Machine-learning estimates, not calculations

| compound | symmetry | case | method | remark | result |
|---|---|---|---|---|---|
| wurtzite GaN | - | complex of Ge substituting for Ga and a vanadium interstitial defect | surrogate HSE06 hybrid DFT | shallow levels aren't counted | (4+/3+) defect level above the top of the valence band 0.76 eV |
| monoclinic ZrO2 | - | Re-on-Zr substitution and one Li atom in place of a host Zr atom side by side | surrogate HSE06 | - | binding energy (positive if they attract) (Li_Zr(-3) + Re_Zr(+2) → Li_Zr–Re_Zr(-1)) 1.54 eV |
| 4H-SiC | P63mc | nearest-neighbor pair of Li at a C site and a Ga atom occupying a C site | ML-predicted HSE06 | shallow levels aren't counted | -1/-2 ionization level above the VBM 1.98 eV |
| GaSb-I | - | nearest-neighbor pair of an extra, interstitial hydrogen atom and substitutional phosphorus on the antimony sublattice | ML-predicted HSE06 | - | complex binding energy, P_Sb(0) + H_i(+1) → P_Sb–H_i(+1) 0.72 eV |
| diamond cubic Si | Fd-3m | nearest-neighbor pair of interstitial Mn and Ag on the Si site | ML-estimated HSE06 | shallow levels aren't counted | energy of the +1/0 transition above the valence band top 0.33 eV |
| α-quartz SiO2 | - | nearest-neighbor pair of substitutional yttrium on the silicon sublattice and substitutional boron on the silicon sublattice | ML-estimated HSE06 | - | energy lowering upon pairing, B_Si(0) + Y_Si(+1) → B_Si–Y_Si(+1) 2 eV |
| Al2O3 | - | W interstitial carrying total charge 0, corundum | surrogate HSE06 | - | kinetic barrier to long-range diffusion 2.6 eV |
| rutile GeO2 | - | single Y atom replacing Ge directly beside interstitial K | estimated HSE06 | shallow levels aren't counted | +1/0 level relative to the VBM 0.37 eV |